# Estimates from a network trained on simulations for possibly hypothetical materials (not first-principles results)

Formula, Space group, Functional, Bulk modulus [GPa]
Ga₂CuRh₄Sc, P4/mmm, ML-r2SCAN, 196
Be₆Zn₄Ga₅Si₅Sn₅N₂₅, P2₁, ML-r2SCAN, 189
Bi₂Ca, C2/m, ML-r2SCAN+rVV10, 37
Pt₂Cs₂Rb₇C₄I₅, C2/m, ML-r2SCAN+rVV10, 19